Estimates for ideal, clean interfaces

* P213 CoSi(100) on I4/mmm Ba3In2O6(001): ML-r2SCAN+rVV10 (remark: this method failed a lab check: work of separation) separation work 1.8 J/m2